Estimated by a model fitted to DFT

ML-HSE06 predicts that S_C–Ag_C in diamond (C) (remark: shallow levels aren't counted) has a transition level above valence band (-1/-2) of 4.6 eV.

surrogate HSE06 predicts that Si_Zn–N_Se in zinc-blende ZnSe (space group F-43m) has a binding energy (positive if they attract) (N_Se(-1) + Si_Zn(0) → N_Se–Si_Zn(-1)) of 0.68 eV.

ML-predicted HSE06 predicts that a vacancy of B next to interstitial vanadium (V, which isn't a vacancy) in h-BN (space group P63/mmc) has a binding energy (positive if they attract) (between neutral defects) of 8.6 eV.

surrogate HSE06 gives Mn_Hf–Ga_Hf in ordered Hf0.5Zr0.5O2 (space group Pc) (ordered alloy structure) a binding energy (positive if they attract) (Ga_Hf(-1) + Mn_Hf(+1) → Ga_Hf–Mn_Hf(0)) of 0.4 eV.

ML-predicted HSE06 gives N_i–Lu_Hf in baddeleyite-type HfO2 (remark: shallow levels aren't counted) a transition level above valence band (0/-1) of 2.83 eV.

estimated HSE06 predicts that Ni_Sn–Na_Sn in rutile SnO2 (remark: shallow levels aren't counted) has a transition level below conduction band (+1/0) of 2.38 eV.

surrogate r²SCAN predicts that the Sc–vacancy pair moving on the Ca sublattice in fluorite-type CaF2 (charge state -1) has a migration barrier of 2.52 eV.

surrogate HSE06 predicts that Ta_Sc–Be_Sc in cubic Sc2O3 (space group Ia-3) has a binding energy (positive if they attract) (Be_Sc(-1) + Ta_Sc(+1) → Be_Sc–Ta_Sc(0)) of 0.57 eV.

estimated HSE06 gives Mn_Si–F_C in 3C-SiC a binding energy (positive if they attract) (Fermi level at mid-gap) of 1.96 eV.

surrogate r²SCAN predicts that Mn_i migration in α-quartz GeO2 (charge state +4) has a migration barrier of 0.68 eV.

estimated HSE06 gives P_N–Be_Si in β-Si3N4 a binding energy (positive if they attract) (Fermi level at the valence band's top) of 5.83 eV.

ML-predicted r²SCAN predicts that Fe_i migration in rhombohedral LiTaO3 (charge state +3) has a migration barrier of 1.76 eV.